Estimates, from a fitted model

ML-estimated highest phonon frequency [cm⁻¹]:
elemental fluorine 1108
WCrVO7 1013
Ho0.54Sm0.46Cu0.78Bi2.08 167
CeCu4Sb12 203
R-3c Co0.7Ni0.3CO3 1462
BiSeO3 740
Cs2NaAlCO5 1395
KAl(NH2)4 3403
WCuNi2O6 819
Al3Eu3As5 343
GdPPt 269
ClAs2 324
FeAlSr2O5 789
CuSnO2 682
Ir2Cr2Nd2S9 386
LiSr2Ge3 336
In1.83Ga0.17O3 667
sodium tetrachloroindate (P2_1/c) 320
Sc1.9917BeFe0.0016B0.0067S1.6O2.4 762
Sn6AgAlSe5S3 353
ZnCd2O3 504
YOBr 528
Ga2Al4O9 803
IrGaZr 248